Output of a DFT surrogate for known or invented materials (not first-principles results):

At the ML-r²SCAN with HSE06 band edges level, SiGe(110) contacted by Sc3FeC4 (remark: this method failed a lab check) shows an n-type Schottky barrier of 0.6 eV.